Q: What does ML-DFT (r2SCAN) give for Y3Mg2Pt4 [Amm2, no. 38]?
A: The G-modulus is 32.9 GPa.

Q: What does ML-DFT (r2SCAN) give for HfAlCrSnB5 [P-6m2]?
A: The G-modulus is 100 GPa.

Q: What does ML-DFT (r2SCAN) give for La2(SO4)3 [P42/n]?
A: The G-modulus is 26.2 GPa.

Task: estimate the ML-r2SCAN+U result for Y3Mn2Sb3O14 [Pbam].
Answer: G-modulus 87 GPa

Task: estimate the ML-DFT (r2SCAN) result for Sc8PdCu2 [C2/m].
Answer: G-modulus 35.2 GPa

Q: What does ML-r2SCAN+rVV10 give for SrNiS2 [P4/nmm, no. 129]?
A: The G-modulus is 32.4 GPa.

Q: What does ML-DFT (r2SCAN) give for V5O8 [I2_13, no. 199]?
A: The G-modulus is 78 GPa.

Q: What does ML-r2SCAN+rVV10 give for Cs6OTe [P21/m]?
A: The G-modulus is 3.60 GPa.

Q: What does ML-DFT (r2SCAN) give for PbHf2O6 [Pbcn]?
A: The G-modulus is 69 GPa.

Task: estimate the ML-r2SCAN+rVV10 result for Nb3VSe8 [R3m, no. 160].
Answer: G-modulus 25.4 GPa

Q: What does ML-DFT (r2SCAN) give for LuSbGe [P-1, no. 2]?
A: The G-modulus is 44.5 GPa.

Task: estimate the ML-DFT (r2SCAN) result for Y3Ru3InGa8 [Pm-3m, no. 221].
Answer: G-modulus 62 GPa

Q: What does ML-r2SCAN+rVV10 give for Ac5InTe4 [I4/m, no. 87]?
A: The G-modulus is 25.4 GPa.

Q: What does ML-DFT (r2SCAN) give for YHf3Ru4 [R-3m, no. 166]?
A: The G-modulus is 93 GPa.

Q: What does ML-DFT (r2SCAN) give for YVN3 [C2/m, no. 12]?
A: The G-modulus is 68 GPa.

Q: What does ML-r2SCAN+rVV10 give for Ba11InSb9 [P4/mmm, no. 123]?
A: The G-modulus is 18.1 GPa.

Q: What does ML-r2SCAN+U give for Mn4Nb12V6Co3O36 [I-4, no. 82]?
A: The G-modulus is 71 GPa.

Q: What does ML-DFT (r2SCAN) give for In3Te2 [C2/m, no. 12]?
A: The G-modulus is 11.3 GPa.

Task: estimate the ML-DFT (r2SCAN) result for La9Sc27Al12O8 [Cm, no. 8].
Answer: G-modulus 49 GPa

Task: estimate the ML-r2SCAN+rVV10 result for Sc4Bi3As [Cmmm, no. 65].
Answer: G-modulus 41.7 GPa

Q: What does ML-r2SCAN+D4 give for Li7Ta2FeSb7S27 [Pna21]?
A: The G-modulus is 15.4 GPa.

Task: estimate the ML-DFT (r2SCAN) result for Ba7I2F12 [I4/mmm, no. 139].
Answer: G-modulus 19.3 GPa

Task: estimate the ML-DFT (r2SCAN) result for W12O32La [Amm2, no. 38].
Answer: G-modulus 94 GPa

Task: estimate the ML-DFT (r2SCAN) result for LaYCo2Ge4 [Amm2, no. 38].
Answer: G-modulus 49 GPa